A fitted model's guesses for real and hypothetical materials

formula & method & interface energy [J/m²] \\
\hline
CoSn2 on O-terminated diamond(001) & ML-DFT (r2SCAN) & -1.82 \\
β-Ga₂O₃(001) contacted by Ru₂Si & ML-DFT (r2SCAN) & 1.71 \\